Neural-network predictions for materials that may not exist (not first-principles results):

Calculations on monoclinic Na₂UO₂Cl₄ (No. 12) with ML-hybrid DFT (HSE06) yield a predicted E_gap of 3.91 eV.